Surrogate-model predictions

Compound  Functional  Remark  Result
Fd-3m YPt2(110) on Cmcm YGe(111)  surrogate r²SCAN+rVV10  -  work of separation per unit area 2.67 J/m^2
NiSb2(010)/SiO2(001) (P43212) junction  surrogate r²SCAN+rVV10  this method failed a lab check: work of separation  work of separation per unit area 1.21 J/m^2
P6/mmm HfB2(10-11) on Fm-3m LaTe(100)  surrogate r²SCAN+rVV10  -  work of separation per unit area 2.26 J/m^2
Im-3m Fe(100) on P6/mmm NdGa2(10-12)  surrogate r²SCAN+rVV10  -  work of separation per unit area 3.08 J/m^2
Ni(111)/ZrSi2(021) junction  surrogate r²SCAN+rVV10  -  work of separation per unit area 3.65 J/m^2
Ag3Sn(001)/Ni5Ge3(100) junction  surrogate r²SCAN+rVV10  -  work of separation per unit area 2.34 J/m^2
TiC(100)/ZrSi2(001) junction  surrogate r²SCAN+rVV10  -  work of separation per unit area 2.53 J/m^2
NiSi2(110)/K2S(110) junction  surrogate r²SCAN+rVV10  this method failed a lab check: work of separation  work of separation per unit area 0.75 J/m^2
Cs2TeCl6(111)/tetragonal ZrO2(101) junction  surrogate r²SCAN+rVV10  -  work of separation per unit area 0.39 J/m^2
Al(100)/Xe(100) junction  surrogate r²SCAN+rVV10  this method failed a lab check: work of separation  work of separation per unit area 0.17 J/m^2
Ag2SiO3(010)/WS2(0001) junction  surrogate r²SCAN+rVV10  -  work of separation per unit area 0.37 J/m^2
Hf3Si2(110)/Mo3Ga(110) junction  surrogate r²SCAN+rVV10  -  work of separation per unit area 5.06 J/m^2
NiGe(001)/ThS2(001) junction  surrogate r²SCAN+rVV10  this method failed a lab check: work of separation  work of separation per unit area 1.11 J/m^2
Ti2C(110)/SrN6(011) junction  surrogate r²SCAN+rVV10  this method failed a lab check: work of separation  work of separation per unit area 3.16 J/m^2
Fd-3m La2Zr2O7(110) on P21/m PbTi3O7(100)  surrogate r²SCAN+rVV10  -  work of separation per unit area 1.35 J/m^2
In(101) coating on KCl(001)  surrogate r²SCAN+rVV10  this method failed a lab check: a work of adhesion's change between two substrates  interface separation energy 0.24 J/m^2
Pbam Pb3O4(100) on F-43m CdSe(110)  surrogate r²SCAN+rVV10  -  work of separation per unit area 0.37 J/m^2
P6/mmm ZrB2(0001) on Fd-3m MgCu2(111)  surrogate r²SCAN+rVV10  -  work of separation per unit area 3.84 J/m^2
Ac(111)/Li2ZrF6(10-10) junction  surrogate r²SCAN+rVV10  this method failed a lab check: work of separation  work of separation per unit area 0.33 J/m^2
ScPt3(110)/ScGe2(021) junction  surrogate r²SCAN+rVV10  -  work of separation per unit area 3.75 J/m^2
IrGe(101)/Ba2HfS4(001) junction  surrogate r²SCAN+rVV10  this method failed a lab check: work of separation  work of separation per unit area 0.84 J/m^2
Bi2Ir2O7(111)/IrGe4(0001) junction  surrogate r²SCAN+rVV10  -  work of separation per unit area 2.1 J/m^2
TiN(100)/Cu3Ge(001) junction  surrogate r²SCAN+rVV10  -  work of separation per unit area 1.56 J/m^2
Mo(110) on MoSi-ended Mo3Si(001) (A15 structure)  surrogate r²SCAN+rVV10  this method has passed no lab check, and failed one on pairs that react  interface separation energy 4.85 J/m^2
NiSb(0001)/Ag2MoO4(111) junction  surrogate r²SCAN+rVV10  this method failed a lab check: work of separation  work of separation per unit area 1.48 J/m^2
PtGe(011)/hexagonal NbN(10-12) junction  surrogate r²SCAN+rVV10  -  work of separation per unit area 3.52 J/m^2
Mg(0001)/GdScO3(110) junction  surrogate r²SCAN+rVV10  this method failed a lab check: work of separation  work of separation per unit area 1.06 J/m^2
TiC(100)/TiIr3(100) junction  surrogate r²SCAN+rVV10  -  work of separation per unit area 4.18 J/m^2
Pt(100)/GaGeTe(0001) junction  surrogate r²SCAN+rVV10  this method failed a lab check: work of separation  work of separation per unit area 1.44 J/m^2
RhSi(110)/YPt3(110) junction  surrogate r²SCAN+rVV10  -  work of separation per unit area 3.93 J/m^2
Ru(10-11)/IrGe4(10-10) junction  surrogate r²SCAN+rVV10  -  work of separation per unit area 3.35 J/m^2
I4/m Nb5Se4(100) on Fm-3m NaF(100)  surrogate r²SCAN+rVV10  this method failed a lab check: work of separation  work of separation per unit area 0.1 J/m^2